Estimated by a model fitted to DFT

ferroelectric orthorhombic hafnium dioxide, B<sub>Hf</sub>-H<sub>i</sub> associate by estimated HSE06 hybrid DFT (remark: shallow levels aren't counted) => transition level above valence band (+2/+1) 0.71 eV
zinc-blende InP (F-43m), Ge on In's site next to O on P's site by ML-estimated HSE06 hybrid DFT (remark: shallow levels aren't counted) => transition level above valence band (+1/0) 0.76 eV
gallium(III) nitride, Be<sub>i</sub>-N<sub>i</sub> associate by estimated HSE06 hybrid DFT (remark: shallow levels aren't counted) => transition level above valence band (+2/+1) 0.95 eV
θ-aluminium oxide (C2/m, monoclinic), Mg<sub>Al</sub>-Mn<sub>i</sub> associate by ML-estimated HSE06 hybrid DFT (remark: shallow levels aren't counted) => transition level above valence band (0/-1) 4.92 eV